Formula, Space group, Case, Method, Remark, Result
hexagonal YGa2(10-11) grown on cementite-type Cr3C(010), -, -, ML-r2SCAN+rVV10, this method failed a lab check, W_sep 3.79 J/m^2
interface between Ta(110) and Bi2O3(010), -, -, ML-r2SCAN+rVV10 with HSE06 band edges, -, n-SBH 1.06 eV
InAlP2(001) covered by ZrAg, -, -, ML-r2SCAN with HSE06 band edges, this method failed a lab check, n-SBH 0.93 eV
Be3LaP3, P-1, -, ML-r2SCAN, -, electron band mass 0.47 m₀
ZrScAs2, P4/mmm, -, ML-r2SCAN, -, shear modulus 69 GPa
PrV2O6(IO3), Pbcm, "(010) surface, from the bulk band edges", ML-r2SCAN, 4f levels left out, ionisation energy 7.75 eV
Ag2Ni2VS5(201) slab, Cmmm, -, ML-PBEsol, -, specific surface energy 0.48 J/m^2
CdSe/Sn0.125Ge0.875 on ZnSe(001), -, -, ML-HSE06+SOC, this method failed a lab check, CBO (Ge0.875Sn0.125 − CdSe) 0.42 eV
amorphous Bi39La32B29 oxynitride with 50% N, -, -, ML-r2SCAN, a learned potential made the glass, zero-frequency dielectric constant 22.8
CdSe/Cd0.9375Hg0.0625Se on ZnTe(001), -, -, ML-HSE06+SOC, this method failed a lab check, VBO (CdSe − Hg0.0625Cd0.9375Se) -0.04 eV
Ce2CaPN5, I4/mcm, -, ML-r2SCAN, -, shear modulus 90 GPa
Si6H14F2MoAs2O4, C2/c, -, ML-r2SCAN+rVV10, -, hole effective mass 4.7 m₀